Properties predicted by machine learning for materials that may not exist (not simulated directly).

ML-r2SCAN+rVV10 predicts that Ga2Sn3O4 (space group P4mm) has a predicted VBM–CBM gap of 0.0 eV.
ML-r2SCAN+rVV10 with HSE06 band edges predicts that the tetragonal Na$_{2}$HgO$_{2}$(001)/tetragonal BaTiO$_{3}$(100) heterojunction has a valence-band offset (Na$_{2}$HgO$_{2}$ minus BaTiO$_{3}$) of -0.1 eV.
ML-r2SCAN+rVV10 predicts that BiIrS (space group P213) (temperature: 300) has a lattice contribution to the thermal conductivity at 300 K (directional average, single isotope per element, r2SCAN + BTE) of 19 W/mK.
ML-DFT-HSE06 gives amorphous As–Sb–Te–Se (22 at.% As, 13 at.% Sb, 19 at.% Te and 46 at.% Se) (remark: a learned potential made the glass) a predicted band gap excluding tail states of 1.7 eV.